Estimated by a model fitted to DFT

monoclinic HfO2 (P21/c), Hf on O's site next to Ti on Hf's site by ML-estimated HSE06 hybrid DFT (remark: shallow levels aren't counted) → (4+/3+) CTL above the VBM 2.87 eV
diamond cubic elemental silicon (Fd-3m), Pd-Na pair (Pd<sub>Si</sub>–Na<sub>i</sub>) by surrogate HSE06 hybrid DFT → binding energy E<sub>b</sub> for Pd<sub>Si</sub> (q = -1) + Na<sub>i</sub> (q = +1) + e⁻ ⇌ (Pd<sub>Si</sub>-Na<sub>i</sub>) (q = -1) (energy cost of separating the pair) 0.78 eV
θ-aluminium oxide (C2/m), C-F pair (CAl–FO) by ML-predicted HSE06 hybrid DFT → binding energy E<sub>b</sub> for C<sub>Al</sub> (q = +1) + F<sub>O</sub> (q = +1) ⇌ (C<sub>Al</sub>-F<sub>O</sub>) (q = +2) (energy cost of separating the pair) 0.29 eV